Output of a DFT surrogate (not simulated directly).

According to ML-r2SCAN+D3, amorphous Ge26As45Se19S10 (remark: a learned potential made the glass) has a formation energy E_f of -0.02 eV per atom.
According to ML-HSE06+SOC, Al0.6875Ga0.3125P0.625Sb0.375/AlAs on AlAs0.875Sb0.125(110) (remark: this method failed a lab check) has an E_c(AlAs) - E_c(Al0.6875Ga0.3125P0.625Sb0.375) of 0.00 eV.
According to ML-r2SCAN on a learned potential's paths, V_{Ca} migration in tetragonal CaMoO4 [#88] (ion charge: 2, path: the easiest) has a migration barrier of 1.96 eV.
At the ML-r²SCAN level, TiSe/Ge (111) shows an interfacial energy of 0.79 J/m2.
According to ML-r2SCAN+U, tetragonal GaCrAcO6 [#102] has an estimated energy band gap of 0.58 eV.
According to ML-r2SCAN, quasi-harmonic to first order, orthorhombic MnCo6Ru5 [#65] has a r2SCAN-calculated average linear thermal expansivity at T = 300 K of 9.7 ppm/°C.
At the ML-r²SCAN level, the triclinic Ba2YNbO6 (1-10) surface [#2] shows a surface energy of 1.15 J/m2.
At the ML-HSE06 level, orthorhombic NbInSn7Te16Pb7 [#62] shows an estimated energy band gap of 0.41 eV.